Estimated by a model fitted to DFT

- monoclinic hafnia, Ca_Hf–I_O center: ML-estimated hybrid DFT (HSE06) binding energy Eb (> 0 is attractive) for Ca_Hf⁰ + I_O⁺ -> (Ca_Hf-I_O)⁺ 2.3 eV
- zinc-blende GaAs in F-43m, Ca on Ga's site next to Y on Ga's site: ML-predicted hybrid DFT (HSE06) binding energy Eb (> 0 is attractive) for EF at midgap -0.07 eV
- ZnTe in F-43m, O on Te's site next to interstitial Cu: ML-estimated hybrid DFT (HSE06) binding energy Eb (> 0 is attractive) for EF at midgap 0.27 eV
- zircon-type hafnium silicate, Mg_Si–P_Si center: estimated hybrid DFT (HSE06) binding energy Eb (> 0 is attractive) for Mg_Si²⁻ + P_Si³⁻ -> (Mg_Si-P_Si)⁵⁻ -1.49 eV
- alpha-quartz silica, Nb_Si–F_i center: ML-hybrid DFT (HSE06) (remark: shallow levels aren't counted) charge-state transition level (+/0) under the CBM 7.18 eV
- bixbyite indium(III) oxide in Ia-3, No. 206, Cd_In–S_O center: estimated hybrid DFT (HSE06) binding energy Eb (> 0 is attractive) for neutral pair from neutral constituents 1.3 eV
- cubic diamond (carbon), Ga_C–P_C center: ML-hybrid DFT (HSE06) binding energy Eb (> 0 is attractive) for EF at midgap -0.34 eV
- AlN (aluminum nitride), Ga_N–O_i center: estimated hybrid DFT (HSE06) (remark: shallow levels aren't counted) charge-state transition level (-/2-) referenced to the VBM 3.81 eV